Neither calculated nor measured, every value below is a machine-learned model's estimate of what the named method would find. Some random noise has been added.

Note that the ML-r2SCAN relaxed adhesion energy (work per area to split the interface, minimized over which surface keeps the impurity) for a film of Pt(001) on RuO$_2$(101) with 5.5 O atoms per square nanometre at the interface (remark: not checked against measurements) is 1.26 J m-2.
This section concerns an extra C atom between lattice sites placed at the NiP-on-Si(110) interface (remark: an idealized interface), whose segregation energy (negative when the best interface site is more stable than a site inside the semiconductor) in ML-r2SCAN is -1.7 eV.
The ML-HSE06 number for the trap binding energy (last interstitial only, all species neutral, positive if trapped) of a cluster of one Be substituted next to a vacancy in Si-I after capturing Sc at an interstitial site is about 4.15 eV.
For the trapping energy (energy released when the neutral cluster binds one more neutral interstitial) for diamond-cubic Ge (Fd-3m) containing one Ni atom in an interstitial position attached to a vacancy decorated with four Te on adjacent substitutional sites, the ML-HSE06 value is about 1.16 eV.
As for Mn on Y's site next to Sb on O's site in cubic Y2O3 (Ia-3), the binding energy of the complex for neutral pair from neutral constituents (positive if bound) with ML-HSE06 comes out at about 2.52 eV.
System: the Zn_{Si}–Re_{Si} pair in zincblende Si0.5Ge0.5 (F-43m, ordered alloy phase); functional: ML-HSE06; Eb (neutral pair from neutral constituents, positive if bound): about 0.5 eV.
If ML-HSE06 is used for Au on Si's site next to interstitial Zn in zinc-blende SiGe (F-43m, an ordered alloy), the resulting binding energy E$_b$ for neutral defects (energy cost of separating the pair) is 2.0 eV.
For the capture energy (drop in energy on adding one neutral interstitial to the neutral cluster) of the defect in germanium (Ge) made by adding an extra Co atom between lattice sites to a vacancy whose nearest neighbours include three As, ML-HSE06 yields 3.2 eV.
